Estimated by a model fitted to DFT

CuPd(110)/OsO2(101) was studied in surrogate r2SCAN+rVV10 (remark: this method has passed no lab check, and failed one on pairs that react), where its work of separation equals 1.99 J m-2.
I4_1/amd Zr9S2(001) deposited on Fm-3m SrSe(100) was studied in surrogate r2SCAN+rVV10 (remark: this method failed a lab check: work of separation), where its work of separation equals 1.08 J m-2.
P6_3/mmc Li3As(0001) deposited on P2_1/c TaON(100) was studied in surrogate r2SCAN+rVV10, where its work of separation equals 1.07 J m-2.
Within surrogate r2SCAN+rVV10, Fddd RuAl2(111) deposited on Pn-3m Ag2O(100) is found to have a work of separation of 3.72 J m-2.
Pm-3m NdZn(110) on P-6m2 ZrTe(10-11) was studied in surrogate r2SCAN+rVV10, where its work of separation equals 2.15 J m-2.
Im-3m V(100) deposited on C2/m In2Si2O7(110) was studied in surrogate r2SCAN+rVV10 (remark: this method failed a lab check: work of separation), where its work of separation equals 2.93 J m-2.
I4/mmm Bi2O2Se(112) deposited on Cmcm AgCuS(100) was studied in surrogate r2SCAN+rVV10, where its work of separation equals 0.65 J m-2.
Pm-3m ScPd3(110) deposited on Fm-3m VN(100) was studied in surrogate r2SCAN+rVV10, where its work of separation equals 2.35 J m-2.